## monoclinic FrKNi(CN)₄ (C2/c, no. 15)
ML-r²SCAN results
static dielectric constant: 4.98